Machine-learning estimates, not calculations

Task: estimate the surrogate HSE06 hybrid DFT result for a complex of a selenium atom occupying a germanium lattice site and an antimony atom occupying a silicon lattice site (Se_Ge–Sb_Si) in zinc-blende Si0.5Ge0.5 [F-43m] (an ordered alloy).
Answer: binding energy (positive if they attract) (between neutral defects) 0.86 eV

Q: What does surrogate HSE06 hybrid DFT give for a complex of interstitial vanadium and a tungsten atom occupying a gallium lattice site in zinc-blende GaSb [F-43m]?
A: The binding energy (positive if they attract) (W_Ga(+1) + vanadium_i(+1) → W_Ga–vanadium_i(+2)) is 0.11 eV.

Task: estimate the surrogate HSE06 hybrid DFT result for a complex of a selenium atom occupying an oxygen lattice site and an aluminum atom occupying a germanium lattice site (Se_O–Al_Ge) in tetragonal GeO2 (remark: shallow levels aren't counted).
Answer: transition level above valence band (+5/+3) 0.14 eV

Q: What does ML-HSE06 hybrid DFT give for Ca on Hf's site next to interstitial N in monoclinic HfO2 [P21/c]?
A: The binding energy (positive if they attract) (Ca_Hf(-2) + N_i(+1) → Ca_Hf–N_i(-1)) is 1.2 eV.

Q: What does estimated r2SCAN meta-GGA give for Ge_i migration in rhombohedral LiTaO3 (q = +4)?
A: The migration barrier is 2.57 eV.

Task: estimate the surrogate r2SCAN meta-GGA result for H migration by the interstitial mechanism in MoS2 [P63/mmc] (bulk 2H, charge +1).
Answer: migration barrier 0.84 eV

Q: What does surrogate HSE06 hybrid DFT give for P on N's site next to interstitial O in wurtzite GaN [P63mc]?
A: The binding energy (positive if they attract) (Fermi level at mid-gap) is 0.3 eV.

Q: What does ML-predicted HSE06 hybrid DFT give for a complex of an arsenic monovacancy and an aluminum atom occupying a gallium lattice site (V_As–Al_Ga) in cubic GaAs (remark: shallow levels aren't counted)?
A: The transition level above valence band (+1/-1) is 0.83 eV.

Task: estimate the surrogate HSE06 hybrid DFT result for a complex of interstitial lithium and interstitial copper (Li_i–Cu_i) in ordered Hf0.5Zr0.5O2 [Pc] (an ordered alloy).
Answer: binding energy (positive if they attract) (Cu_i(+3) + Li_i(+1) → Cu_i–Li_i(+4)) -0.23 eV

Q: What does ML-HSE06 hybrid DFT give for a complex of a titanium atom occupying a silicon lattice site and a titanium atom occupying a silicon lattice site (Ti_Si–Ti_Si) in 4H-SiC [P63mc] (remark: shallow levels aren't counted)?
A: The transition level above valence band (0/-1) is 2.85 eV.

Task: estimate the ML-HSE06 hybrid DFT result for P on Al's site next to interstitial Co in alpha-Al2O3 [R-3c].
Answer: binding energy (positive if they attract) (between neutral defects) 2.51 eV

Q: What does ML-HSE06 hybrid DFT give for a complex of interstitial vanadium and interstitial vanadium in zinc-blende GaP?
A: The binding energy (positive if they attract) (vanadium_i(0) + vanadium_i(0) → vanadium_i–vanadium_i(0)) is 1.21 eV.

Task: estimate the ML-estimated HSE06 hybrid DFT result for a complex of interstitial chlorine and substitutional sulfur (Cl_i–S_C) in diamond (C) (remark: shallow levels aren't counted).
Answer: transition level above valence band (0/-1) 4.29 eV

Q: What does ML-estimated HSE06 hybrid DFT give for a complex of interstitial potassium and an aluminum atom occupying an yttrium lattice site (K_i–Al_Y) in cubic Y2O3?
A: The binding energy (positive if they attract) (between neutral defects) is 0.97 eV.

Task: estimate the surrogate HSE06 hybrid DFT result for Sc on Ga's site next to interstitial Fe in CuAu-I ordered InGaAs2 [P-4m2] (an ordered alloy).
Answer: binding energy (positive if they attract) (Sc_Ga(0) + Fe_i(+1) → Sc_Ga–Fe_i(+1)) 0.17 eV

Q: What does surrogate HSE06 hybrid DFT give for a complex of a selenium atom occupying an oxygen lattice site and a manganese atom occupying a zinc lattice site (Se_O–Mn_Zn) in wurtzite ZnO [P63mc]?
A: The binding energy (positive if they attract) (Mn_Zn(0) + Se_O(0) → Mn_Zn–Se_O(0)) is 0.22 eV.